Rough figures, taken from calculations and perturbed at random

The Ge–Ge complex (Ge_La–Ge_La) in hexagonal lanthana was studied in approximate DFT-HSE06, where its binding energy (positive if they attract) (Ge_La(-1) + Ge_La(-1) → Ge_La–Ge_La(-2)) equals 0.66 eV. Within approximate DFT-HSE06, the Sc–O complex (Sc_Si–O_C) in 4H-silicon carbide (space group P63mc) is found to have a binding energy (positive if they attract) (Fermi level at mid-gap) of 2.56 eV.